Source of all values: a machine-learned model estimating the named method's output, not calculations or measurements. Some random noise has been added.

The value we adopt for the ML-DFT-r2SCAN segregation energy (final minus initial energy as the dopant leaves the semiconductor interior for the best interface site) of the Sn<sub>0.6</sub>Zn<sub>0.4</sub>O<sub>1.6</sub>/Si(001) interface with the scandium interstitial (remark: an idealized interface; a learned potential made the glass) is -5.1 eV.
Note on a single chlorine interstitial where YPt<sub>2</sub> meets Si(001) (remark: an idealized interface): bulk-to-interface transfer energy (dopant energy at the best interface site minus that in the semiconductor) with ML-DFT-r2SCAN is about -2.74 eV.
ML-DFT-r2SCAN | the H_i defect at the boundary between Si(111) and a film of Ta<sub>2</sub>B (relaxed from COD 1511330) (remark: an idealized interface) | best-site segregation energy | about -0.8 eV
Entry for a single fluorine interstitial at the interface of Si(001) with an overlayer of WC (remark: an idealized interface): ML-DFT-r2SCAN bulk-to-interface segregation energy = -0.9 eV.
Q: What is the ML-DFT-HSE06 association energy (positive if bound) for neutral defects for Bi at the O position neighboring Cr at the Hf position in m-hafnia? A: 3.6 eV.
